Estimated by a model fitted to DFT

film of TbZn(100) [Pm3̄m] on BiVO₄(010) [Pbcn]
functional: ML-r2SCAN+rVV10
remark: this method failed a lab check: work of separation
work of interfacial separation: 3.2 J/m2